These calculated values have been blurred a little, so none is exact

- 4H-SiC [P63mc], fluorine substituting for carbon next to gallium substituting for silicon: approximate HSE06 neutral binding energy 4.24 eV
- monoclinic HfO2 [P21/c], S substituting for O paired with an extra H atom between lattice sites at nearest-neighbour distance: approximate HSE06 (remark: a level of S_O–H_i may be missing) binding energy (positive if they attract) (S_O(0) + H_i(+1) → S_O–H_i(+1)) 0.63 eV